Al4RhLa7 (space group No. 1) by ML-r²SCAN → √⟨v_F²⟩ 1.85 ×10⁵ m/s
PtCrZr2 (space group No. 123) by ML-r²SCAN → √⟨v_F²⟩ 4.42 ×10⁵ m/s
Sr4NiAu (space group C2/c) by ML-r²SCAN → √⟨v_F²⟩ 3.34 ×10⁵ m/s
Au4Zn4La4Ba (space group No. 221) by ML-r²SCAN → √⟨v_F²⟩ 4.16 ×10⁵ m/s
Au3Cu12Zr (space group No. 123) by ML-r²SCAN → √⟨v_F²⟩ 5.55 ×10⁵ m/s
Mg2Pt5Ga (space group Pbam) by ML-r²SCAN → √⟨v_F²⟩ 4.84 ×10⁵ m/s
CoAu3In (space group Cmcm) by ML-r²SCAN → √⟨v_F²⟩ 6.85 ×10⁵ m/s
HgCoBaAs2 (space group No. 119) by ML-r²SCAN → √⟨v_F²⟩ 3.21 ×10⁵ m/s